Q: What does ML-r2SCAN+rVV10 give for CsYCdTe3 (Cmcm, No. 63) (remark: without LO-TO splitting)?
A: The top optical phonon is 179 cm⁻¹.

Q: What does ML-r2SCAN give for BaMgSnWO6 (R3m, No. 160)?
A: The electronic permittivity is 4.90.

Task: estimate the ML-LDA result for W3P4 (Pmn21).
Answer: predicted band gap 0.00 eV

Q: What does ML-r2SCAN+rVV10 give for Sn(100)/GeO2(110) (rutile type) (remark: this method failed a lab check)?
A: The work of separation is 0.95 J/m².

Task: estimate the ML-HSE06 result for OsSeS (P21/c, No. 14).
Answer: electronic permittivity 13.0

Q: What does ML-r2SCAN give for a-HfO2 with a largely disordered LuPt metal gate, interfacial oxygen 2 nm⁻² (remark: a learned potential made the glass; this method failed a lab check)?
A: The effective work function is 3.56 eV.

Q: What does ML-r2SCAN give for Ti2Pt2InBi (I-42d, No. 122) (at T = 300 K)?
A: The isotopically pure lattice thermal conductivity is 8.8 W/(m K).

Q: What does ML-r2SCAN give for CaPd4Zn8 (I4/mmm, No. 139)?
A: The bulk modulus is 110 GPa.

Task: estimate the ML-r2SCAN result for SrPd2Tl2 (Pnma).
Answer: plasma frequency 3.48 eV

Q: What does ML-r2SCAN give for Mg6Rh2Ni (P-1, No. 2)?
A: The predicted band gap is 0.00 eV.

Task: estimate the ML-r2SCAN result for a-Al2O3 with a Mg metal gate (remark: a learned potential made the glass; this method failed a lab check).
Answer: effective work function 3.38 eV

Task: estimate the ML model of the study of adsorption in HSE06+D4 (starting from r2SCAN's structures) result for the (31-2) SrIrO3 surface (C2/m, No. 12).
Answer: adsorption energy of Cl by HSE06+D4 -1.47 eV

Task: estimate the ML-r2SCAN+rVV10 with HSE06 band edges result for W(110) on ZrO2(−111) (baddeleyite structure).
Answer: electron barrier 1.48 eV

Task: estimate the ML-HSE06 result for O on F's site in RbMgF3 (P63/mmc) (remark: further charges may be stable).
Answer: transition level above valence band (0/-1) 4.93 eV

Task: estimate the ML-r2SCAN result for the (101) Ca2Zr5N8 surface (C2/m, No. 12).
Answer: surface energy 1.17 J/m²

Q: What does ML-r2SCAN give for the (011) RbUO3F surface (P21/m, No. 11) (from the bulk band edges)?
A: The ionization potential is 6.27 eV.